Estimates from a network trained on simulations for known or invented materials (not calculations):

| compound | space group | system | functional | remark | result |
|---|---|---|---|---|---|
| Pb(111)/ZnF₂(100) (rutile structure) stack | - | - | ML-r2SCAN+rVV10 with HSE06 band edges | - | electron barrier 0.29 eV |
| K5BaCdInBi3Sb | Pmc21 | - | ML-DFT-HSE06 | - | predicted band gap 0.53 eV |
| Ge₃₀S₁₇Sb₂₉Se₂₄ glass | - | - | ML-r2SCAN+rVV10 | a learned potential made the glass | density 4.86 g/cm³ |
| Al2CS | I-42d | P on S's site | an ML model of the study of a defect (r2SCAN, against HSE06's band edges) | further charges may be stable | defect's formation energy in mid-gap, under the growth that favours it 1.47 eV |
| FeZrSbO6 | P-43n | - | ML-r2SCANh | - | electronic permittivity 4.86 |
| GaTa on an a-SiO₂ substrate | - | - | ML-DFT-r2SCAN | a learned potential made the glass | unrelaxed work of separation 0.35 J/m² |
| Sc2IBr2 | C2/m | - | ML-r2SCAN+rVV10 | - | hole mass 5.6 m_e |
| Zr₃Sr on an a-ZrO₂ substrate | - | - | ML-DFT-r2SCAN | a learned potential made the glass; this method failed a lab check | effective work function 3.55 eV |
| Cs2Pb2Se2IBr2F | P4/mmm | - | ML-DFT-r2SCAN | - | shear modulus 11.0 GPa |
| VNi2 on c-BN(110) | - | - | ML-r2SCAN with HSE06 band edges | this method failed a lab check | electron barrier 3.10 eV |
| amorphous La78C22 oxide | - | - | ML-r2SCAN+rVV10 | a learned potential made the glass | Young's modulus 75 GPa |
| BeGeAs2 | Pna21 | - | ML-DFT-r2SCAN | - | mean electron mass 0.38 electron masses |
| Ba1 In8 Mg4 | #139 | - | ML-DFT-r2SCAN | - | shear modulus 14.5 GPa |
| Cd1 Cl2 Pu1 S2 | #164 | - | ML-DFT-HSE06 | - | predicted band gap 1.60 eV |
| Cd1 Hg5 O6(001) slab | #12 | from the bulk band edges | ML-DFT-r2SCAN | - | ionization potential 5.61 eV |
| Hf₀.₆₈B₀.₂₇Zr₀.₀₅O₁.₈₆₅ glass | - | - | ML-r2SCAN with HSE06's shift | a learned potential made the glass; this method failed a lab check | predicted Tauc gap 5.57 eV |
| Ag1 Cs2 S6 Sc2 | #12 | - | ML-r2SCAN+rVV10 | - | mean electron mass 2.10 electron masses |
| In₀.₅Ga₀.₅As₀.₆₈₇₅Sb₀.₃₁₂₅/Al₀.₃₇₅Ga₀.₆₂₅As₀.₃₁₂₅Sb₀.₆₈₇₅ heterojunction on a (001) InAs₀.₅₆₂₅P₀.₄₃₇₅ substrate | - | - | ML-HSE06 + spin-orbit coupling | this method failed a lab check | hole barrier from the first layer into the second -0.03 eV |
| BaMg5As4 | P-3m1 | Ba vacancy | ML-r2SCAN with HSE06 band edges | further charges may be stable | transition level above valence band (0/-1) 0.00 eV |
| Cu1 Ge1 Li1 Mg1 O4 | #4 | - | ML-DFT-r2SCAN | - | predicted band gap 1.32 eV |
| C1 N4 Zr2 | #194 | - | ML-DFT-r2SCAN | - | mean electron mass 0.92 electron masses |
| Ti5RhGa6 | Immm | Rh migration by the interstitial mechanism, path: the easiest | ML-r2SCAN on a learned potential's paths | - | migration barrier 0.72 eV |
| Ca1 Ge1 O8 P2(311) slab | #15 | from the bulk band edges | ML-DFT-r2SCAN | - | ionization potential 8.61 eV |
| Mn6 Pd1 W1(102) slab | #38 | - | ML-DFT-r2SCAN | - | surface energy 1.90 J/m² |